Neural-network predictions for possibly hypothetical materials

[ML-RPBE] indium germanate (#12), (110) facet: ΔE_N (RPBE) = 2.87 eV
[ML-RPBE] yttrium arsenide (#225), (100) facet: E_ads of OH (RPBE) = 0.08 eV
[ML-RPBE] Ho₃Sc₂TaN₆ (#12), (001) facet: ΔE_N (RPBE) = 0.17 eV
[ML-RPBE] Mg₂ScCr₃Se₈ (#166), (0001) facet: E_ads of H₂O (RPBE) = -1.04 eV